Estimates, from a fitted model

Each compound, then its ML-estimated thermal conductivity [W/(cm K)]
Co8.57Fe0.43S8, 0.078
Zn4P2O7, 0.0292
TiYO2, 0.0468
CaO4, 0.0244
Ta3Na0.95Li0.05O8 (No. 72), 0.0284
Sr2SiS0.4O3.6, 0.0174
NdAgSe2, 0.0092
KTl2I3, 0.00342
V2Fe3S8, 0.0295
RbAg5Te3, 0.00193
Mg2InGa4PSe12, 0.0099
Tl6MnS4, 0.0055
Ca2In2Yb, 0.261
FeC, 0.264
LiY0.8Lu0.2F4 (No. 88), 0.0472
Cd0.7Mn0.3Te, 0.0174
TbZrSiPd, 0.058
BeAg2GeS4, 0.0083
Li2O6SeZr, 0.0356
Ta3Pt3Sb4, 0.0317
Ca1.008Mg0.2952Zn0.6888Fe0.005Mn0.003Si2O6, 0.0343
P-3m1 Cl3Cs3I6Sb2, 0.00277
KSbTe2, 0.0080
CuBaS2, 0.0109